Surrogate-model predictions

diamond, Sn occupying one C site adjacent to the K_i defect / estimated HSE06 / binding energy (positive if they attract) (Sn_C(0) + K_i(+1) + 2 e⁻ → Sn_C–K_i(-1)) 0.3 eV
periclase (MgO), H at an interstitial site and Y substituting for Mg on neighbouring sites / ML-estimated HSE06 / pair binding energy for a Fermi level at mid-gap -0.42 eV
monoclinic HfO2, complex of Si substituting for Hf and an extra, interstitial Ni atom / surrogate HSE06 / binding energy for Si_Hf(-2) + Ni_i(0) → Si_Hf–Ni_i(-2) 1.42 eV
germanium, Cl_Ge-Si_Ge complex / ML-predicted HSE06 / binding energy (positive if they attract) (Cl_Ge(+2) + Si_Ge(0) → Cl_Ge–Si_Ge(+2)) 0.13 eV
HfZrO4 (Pc), Ag_Zr-Sc_Hf complex, an ordered alloy / estimated HSE06 / binding energy (positive if they attract) (Ag_Zr(0) + Sc_Hf(0) → Ag_Zr–Sc_Hf(0)) 0.81 eV
anatase (TiO2), single Ti vacancy immediately neighbouring an extra K atom between lattice sites / ML-estimated HSE06 / binding energy (positive if they attract) (between neutral defects) 2.59 eV
monoclinic ZrO2, P-on-Zr substitution in the first coordination shell of C occupying one O site / surrogate HSE06 / energy gain upon C_O(+2) + P_Zr(+1) → C_O–P_Zr(+3) 2.88 eV
rutile GeO2, complex of Be at a Ge site and a Ni interstitial / surrogate HSE06 / charge-neutral pair binding energy 5.77 eV
wurtzite AlN, Mn on the Al sublattice as a nearest neighbour of the Al monovacancy / ML-estimated HSE06 / binding energy (positive if they attract) (between neutral defects) 0.72 eV
4H-SiC, P_C substitution paired with interstitial Be / estimated HSE06 / binding energy (positive if they attract) (between neutral defects) 0.34 eV
HfSiO4 (I41/amd), C occupying one Si site immediately neighbouring Be at a site normally held by Si / estimated HSE06 / charge-neutral pair binding energy 0.89 eV
wurtzite ZnO (P63mc), extra H atom between lattice sites adjacent to Cd occupying one Zn site / surrogate HSE06 / complex binding energy with E_F at the conduction band's bottom 0.23 eV
SiGe, ordered as zinc blende (the real alloy is random), Bi atom occupying a Si site next to a vacant Ge site / estimated HSE06 / binding energy, neutral complex from neutral partners 2.32 eV
InGaZnO4 (P2/m), Lu on Zn's site next to interstitial H, an ordered alloy / ML-estimated HSE06 / binding energy (positive if they attract) (Fermi level at the valence band's top) -0.18 eV
wurtzite GaN (P63mc), Be at an interstitial site and the Ni_i defect on neighbouring sites / surrogate HSE06 / binding energy (positive if they attract) (Be_i(+2) + Ni_i(+1) → Be_i–Ni_i(+3)) -0.91 eV
rutile SnO2 (P42/mnm), In_Sn substitutional defect immediately neighbouring one Sc atom in place of a host Sn atom / ML-predicted HSE06 / fixed-charge binding energy (q = +1) 0.81 eV
zinc-blende GaSb, single F interstitial as a nearest neighbour of substitutional Mg on the Ga site / ML-HSE06 / charge-conserving binding energy for Mg_Ga(-1) + F_i(+1) → Mg_Ga–F_i(0) 0.55 eV
CuAu-I ordered InGaAs2 (P-4m2), B in place of one Ga atom next to Ta at a Ga site, an ordered alloy / ML-estimated HSE06 / energy lowering upon pairing, B_Ga(0) + Ta_Ga(+2) → B_Ga–Ta_Ga(+2) -0.03 eV
alpha-quartz SiO2 (P3221), extra N atom between lattice sites as a nearest neighbour of an empty O lattice site / ML-estimated HSE06 / energy released by the reaction v_O(0) + N_i(-1) → v_O–N_i(-1) 0.76 eV
2H-MoS2, N substituting for S paired with one Cu atom in an interstitial position at nearest-neighbour distance / ML-predicted HSE06 / defect-pair binding energy for N_S(-1) + Cu_i(+1) → N_S–Cu_i(0) 1.18 eV
alpha-Al2O3, nearest-neighbor pair of an extra, interstitial Co atom and a Si_O substitution / ML-HSE06 / binding energy (positive if they attract) (between neutral defects) 4.46 eV
zinc-blende CdTe, fluorine replacing a tellurium atom next to fluorine on the tellurium site / estimated HSE06 / binding energy (attraction positive) for F_Te(+1) + F_Te(+1) → F_Te–F_Te(+2) 0.23 eV
zinc-blende GaP, complex of a vacant phosphorus site and a phosphorus vacancy / estimated HSE06 / binding energy of the pair in charge state 0 1.14 eV
2H-WSe2 (P63/mmc), first-neighbour pair formed by Ga occupying one Se site and the Ga-on-Se substitution / estimated HSE06 / binding energy at E_F = the conduction band's bottom -0.37 eV